crystal; method; remark; electron barrier [eV]
VNi₂Ga contact to germanium(001); ML-r2SCAN with HSE06 band edges; this method failed a lab check; 0.5
WIr contact to Ga₂AsSb(001); ML-r2SCAN with HSE06 band edges; this method failed a lab check; 0.2